Estimates, from a fitted model

# ML-estimated electrical resistivity [μΩ cm]; ML-estimated average atomic volume [Å³]; ML-estimated melting temperature [K]; ML-estimated enthalpy of formation [eV/atom]; ML-estimated shear modulus G [GPa]
Ba3Sb = 186, 45, 1300, -0.75, 11.3
Dy2PtC2 (space group P-3m1, trigonal) = 88, 16.5, 2100, -0.71, 59
TbHfGe (space group P4/nmm) = 118, 23, 2300, -0.78, 50
Ti4CoC3 = 56, 11.1, 2400, -0.8, 126
BeCr6As4 = 266, 13.8, 1500, -0.26, 61
Al3.49Gd2Ge3.51 = 38.2, 21, 1400, -0.54, 39.1
Nd2MgSi2 = 81, 23, 1800, -0.74, 52
La2Rh12P7 = 95, 15.0, 1800, -0.9, 75